| Formula | Symmetry | Method | Maximum ω_LO(Γ) [1/cm] |
|---|---|---|---|
| Ag2GaGdO4 | P-1, No. 2 | ML-r²SCAN | 685 |